About these data: all values are estimated by a machine-learned model of the named method and are neither calculated nor measured. Some random noise has been added.

Next is Al on Ga's site next to F on As's site in zinc-blende GaAs (F-43m), where ML-predicted HSE06 puts the binding energy (positive if they attract) (between neutral defects) at 1.3 eV.
Within ML-predicted HSE06, the binding energy Eb (energy cost of separating the pair) for neutral defects for the F_i–Mn_Sc pair in cubic Sc2O3 (Ia-3) comes to 1.4 eV.
For the binding energy (positive if they attract) (between neutral defects) for a defect pair of Li at the Sn position and Ni at the Sn position (Li(Sn)–Ni(Sn)) in cassiterite (tin dioxide), the ML-predicted HSE06 value is 0.9 eV.
The ML-predicted HSE06 data give the binding energy (isolated defects minus complex) for neutral defects for Br on O's site next to S on O's site in α-Al2O3 (R-3c) as -0.2 eV.
Here the E_bind (> 0 is attractive) for neutral pair from neutral constituents for the S-Ti pair (S_{O}–Ti_{Mg}) in MgO (Fm3̄m) is given by ML-predicted HSE06 as 0.10 eV.
In the ML-predicted HSE06 description of Na on Si's site next to Pd on Si's site in α-quartz SiO2 (P3221), the E_bind (isolated defects minus complex) for neutral defects is about 4.5 eV.
The ML-predicted HSE06 binding energy (positive if they attract) (between neutral defects) for the V_O-Ru_Zr complex in zircon (ZrSiO4) is about 3.8 eV.
The Eb (energy cost of separating the pair) for neutral defects obtained with ML-predicted HSE06 for a complex of a nitrogen dopant on an oxygen site and a selenium dopant on an oxygen site (N_O–Se_O) in monoclinic zirconia is about 0.37 eV.
Question: For Bi on O's site next to Cd on In's site in bixbyite In2O3 (Ia-3), what is the Eb for neutral defects (isolated defects minus complex) in ML-predicted HSE06? Answer: about 1.9 eV.
What does ML-predicted HSE06 give for the complex binding energy (neutral defects, positive if bound) of Sr on Ga's site next to interstitial C in CuAu-I ordered InGaAs2 (P-4m2, an ordered alloy)? 1.44 eV.
Applied to the (Mn_{Al}–N_{O}) defect complex in alpha-aluminum(III) oxide (#167), ML-predicted HSE06 gives the binding energy of the complex (neutral pair from neutral constituents, isolated defects minus complex) as 1.47 eV.
In this work, the binding energy (positive if they attract) (between neutral defects) for Al-site As neighboring the vanadium interstitial in rhombohedral perovskite LaAlO3 at the ML-predicted HSE06 level is about 2.7 eV.
ML-predicted HSE06 puts the binding energy (neutral pair from neutral constituents, positive means attraction) for Bi_O-P_O in tetragonal TiSrO3 (#140) at about 1.7 eV.
The binding energy E$_b$ (neutral pair from neutral constituents, > 0 is attractive) for the Vac$_{Hf}$–Nb$_{Hf}$ complex in ferroelectric orthorhombic hafnia, according to ML-predicted HSE06, is about 4.26 eV.
Note that the ML-predicted HSE06 pairing energy (energy released on pairing) for neutral defects for Mo on the Ca site paired with Cl on the F site in cubic calcium fluoride is -0.4 eV.
This section concerns an interstitial Fe atom complexed with an interstitial vanadium atom in rutile SnO2 (P42/mnm, #136), whose pairing energy for neutral defects (positive = bound) in ML-predicted HSE06 is 0.1 eV.
The ML-predicted HSE06 value of the association energy for neutral defects (isolated defects minus complex) for Pt in an interstitial position paired with a Ru atom occupying a Be lattice site in wurtzite BeO is 2.8 eV.
